1. MgBe3Se4 (space group P-43m), Se(i) diffusion, path: the easiest: ML-HSE06 on a learned potential's paths diffusion barrier 0.3 eV
2. Mg3NiO4 (space group I4/mmm): ML-r2SCAN+U+rVV10 shear modulus 132 GPa
3. Al0.625Ga0.375As0.6875P0.3125/GaAsP (P content 50%) heterojunction on GaAs(001): ML-HSE06 with spin–orbit coupling (remark: this method failed a lab check) hole barrier from Al0.625Ga0.375As0.6875P0.3125 into GaAs0.5P0.5 -0.3 eV
4. Fe10Si2Ge3S20 (space group Pc): ML-HSE06 ε_∞ 7.3
5. ScAlO3 (100)/Ca4Sb2O (001) stack: ML-r2SCAN+rVV10 with HSE06 band edges hole barrier from ScAlO3 into Ca4Sb2O -4.1 eV
6. Zr3TlN (space group Pm-3m), (211) facet: ML-LDA specific surface energy 1.9 J m-2
7. ReB2/diamond (110) Schottky contact: ML-r²SCAN interfacial energy 4.9 J m-2
8. monolayer GeS/HfTe2 interface: ML-r2SCAN+rVV10 unrelaxed work of separation W_sep 0.3 J m-2
9. Mg2SnO4 (space group P-62m), (10-10) surface: ML-r²SCAN ionization energy 6.5 eV
10. NiCu2GeP4 (space group Pmn2_1): ML-r2SCAN+rVV10 bare plasma frequency ω_pl 3.1 eV
11. ScHf3N5 (space group R-3m): ML-r²SCAN (remark: without LO-TO splitting) ω_max(Γ) 719 cm^-1
12. SrCaInSe2O (space group P-1), at 300 K: ML-r2SCAN+rVV10 κ_L (isotopically pure) 2.0 W/m-K
13. monolayer GeSe/Zn (10-10) interface: ML-r2SCAN+rVV10 with HSE06 band edges (remark: this method failed a lab check) φ_Bn 0.9 eV
14. amorphous Ca0.82P0.13Li0.05Ox: ML-r²SCAN (remark: a learned potential made the glass) static relative permittivity ε_r 13
15. BaAs (space group P-62m): ML-HSE06 ε_∞ 7.0
16. amorphous Si0.9P0.1O2.05 on GaN: ML-r2SCAN with hybrid band edges (remark: a learned potential made the glass; this method failed a lab check) electron barrier from GaN into Si0.9P0.1O2.05 4.0 eV
17. amorphous Ta0.57Al0.35Ti0.08Ox: an ML model of a learned potential density 5.6 g/cm³
18. GdCd7Cu8AsTe7Se8 (space group Cm), (010) facet: ML-r2SCAN+rVV10 specific surface energy 0.5 J m-2
19. Cr3Ge on InGaAs2(110): ML-r²SCAN interfacial energy 1.7 J m-2
20. amorphous silicon lanthanum yttrium oxynitride (Si0.56La0.41Y0.03O1.317N0.309): ML-r2SCAN+rVV10 (remark: a learned potential made the glass) density 4.5 g/cm³
21. CaScTe3RuO11 (space group R-3): ML-r²SCAN ΔE_f -1.7 eV per atom
22. Cmcm ScGe(010) on Pm-3m KZnF3(110): ML-r2SCAN+rVV10 with HSE06 band edges (remark: this method failed a lab check) φ_Bn 1.2 eV
23. Ir3MgSi3 (space group P6_3/mcm): ML-PBEsol shear modulus 76 GPa
24. BeS (110)/t-ZrO2 (100) interface: ML-r2SCAN+rVV10 (remark: this method failed a lab check) separation work 1.4 J m-2
25. B1 AlN, hafnium dopant on an aluminum site, in the growth that favours it most: ML-r2SCAN with HSE06 band edges (remark: further charges may be stable) E_form (E_F at midgap) 2.2 eV
26. BaCaZn2Si2 (space group P-3m1): ML-r²SCAN bare plasma frequency ω_pl 1.7 eV
27. AgCu2BO4 (space group I-42m): ML-r²SCAN static relative permittivity 12
28. amorphous yttrium calcium oxynitride (Y0.59Ca0.41O1.007N0.192): ML-r2SCAN with HSE06's shift (remark: a learned potential made the glass; this method failed a lab check) predicted Tauc optical gap 3.3 eV
29. monoclinic MoO2 (10-1)/BeTe (100) Schottky contact: ML-r2SCAN+rVV10 with HSE06 band edges (remark: this method failed a lab check) φ_Bn 2.2 eV
30. amorphous Nb55Hf33Sr12 oxide: ML-r2SCAN+rVV10 (remark: a learned potential made the glass) density 5.9 g/cm³
31. BiCrBPTe6 (space group P1), (1-10) facet: an ML model of the study of adsorption in HSE06+D4 (starting from r2SCAN's structures) CO adsorption energy (HSE06+D4) -0.5 eV
32. BaO2 (001)/SnSb2Te4 (0001) interface: ML-r2SCAN+rVV10 (remark: this method failed a lab check) separation work 0.3 J m-2